amorphous Ga17Te83 by an ML model of a learned potential => ρ 5.53 g/cm^3
a-Hf-La-Y-O-N (cation ratio Hf:La:Y = 80:15:5, N/(N+O) = 0.49) by ML-r²SCAN+rVV10 (remark: a learned potential made the glass) => ΔE_form -2.73 eV/atom